Estimated by a model fitted to DFT

crystal; method; remark; work of separation W_sep [J/m²]
CaGa₄O₇ (100) covered by Sn (110); ML-estimated r²SCAN+rVV10; this method failed a lab check: work of separation; 1.1
BAsO₄ (100) covered by Ti₂N (110); ML-estimated r²SCAN+rVV10; this method failed a lab check: work of separation; 3.6
ZnCN₂ (110) covered by Ni₃Sn₄ (100); ML-estimated r²SCAN+rVV10; this method failed a lab check: work of separation; 1.1
LiPd (10-10) covered by W₅Si₃ (110); ML-estimated r²SCAN+rVV10; -; 3.6